Estimated by a model fitted to DFT

At the ML-predicted HSE06 level, a nearest-neighbor pair of a Te atom occupying a Si site and a Cd_Si substitution in diamond cubic Si (Fd-3m) shows a binding energy, neutral complex from neutral partners of 2.77 eV. According to ML-estimated r2SCAN, the -5 state of Na on the Sc site paired with a Sc vacancy in bixbyite Sc2O3 has an activation energy for migration of 2.35 eV. At the ML-predicted HSE06 level, the nearest-neighbour pair of the Si_Hf substitutional defect and Re on the Hf sublattice in monoclinic HfO2 (P21/c) shows an energy released by the reaction Re_Hf(-2) + Si_Hf(-2) → Re_Hf–Si_Hf(-4) of -0.56 eV. According to estimated HSE06, Ru(i), q = +4 in ZrO2 (P42/nmc) (tetragonal) has a migration barrier of 2.52 eV. According to ML-HSE06, the nearest-neighbour pair of the Mg-on-Hf substitution and the Hf vacancy in Hf0.5Zr0.5O2 in hafnia's polar orthorhombic form, with Hf and Zr in alternate (001) planes has a binding energy (positive if they attract) (Mg_Hf(-2) + v_Hf(-2) → Mg_Hf–v_Hf(-4)) of 0.07 eV. According to ML-predicted HSE06, Zr on the Al sublattice with a single Cl atom replacing N as its nearest neighbour in wurtzite AlN has an association energy for Cl_N(+2) + Zr_Al(+1) → Cl_N–Zr_Al(+3) of -1.13 eV. According to ML-estimated HSE06, a nearest-neighbor pair of a vacant O site and Ge replacing a Mg atom in rock-salt MgO has an energy released by the reaction Ge_Mg(+2) + v_O(+2) → Ge_Mg–v_O(+4) of -1.61 eV. At the ML-HSE06 level, the V_O-H_i complex in orthorhombic Si2N2O shows a pair binding energy at total charge +3 of -1.08 eV. According to ML-estimated r2SCAN, Cl on interstitial sites with charge -1 in bulk 2H-MoS2 has a migration energy of 1.01 eV. According to ML-HSE06, a nearest-neighbor pair of Re at a Ga site and an Al atom occupying a Zn site in crystalline InGaZnO4, with Ga and Zn ordered in rows (remark: shallow levels aren't counted) has a transition level below conduction band (+4/+3) of 1.51 eV. At the ML-estimated HSE06 level, the nearest-neighbour pair of one O atom in place of a host C atom and one S atom in place of a host C atom in 3C-SiC shows a fixed-charge binding energy (q = +2) of 0.95 eV. At the surrogate HSE06 level, the first-neighbour pair formed by the C_La substitutional defect and the O vacancy in A-type La2O3 (remark: shallow levels aren't counted) shows a (-2/-3) level measured from the valence band maximum of 4.02 eV. According to estimated HSE06, Si replacing an O atom paired with an extra, interstitial Cl atom in rutile TiO2 (remark: shallow levels aren't counted) has a depth of the +1/0 level below the CBM of 0.82 eV. According to ML-estimated r2SCAN, the -2 state of Zr_Zn + V_Zn complex in ZnO (P63mc) (wurtzite) has a migration barrier of 1.37 eV. According to estimated HSE06, a complex of a P atom occupying a Si site and a Zn atom occupying a Si site in alpha-quartz SiO2 (P3221) has a binding energy (positive if they attract) (P_Si(+1) + Zn_Si(-2) → P_Si–Zn_Si(-1)) of 2.47 eV. According to ML-HSE06, the first-neighbour pair formed by interstitial H and Ga at a site normally held by As in cubic BAs has a binding energy of the neutral pair of 1.7 eV.